Surrogate-model predictions

compound	space group	system	theory	result
zinc-blende GaAs	-	Lu-on-Ga substitution as a nearest neighbour of one K atom in an interstitial position	surrogate HSE06	binding energy evaluated at the conduction band's bottom 0.12 eV
cubic Y2O3	Ia-3	Ca on Y's site next to Na on Y's site	surrogate HSE06	binding energy with pair and constituents neutral 0.88 eV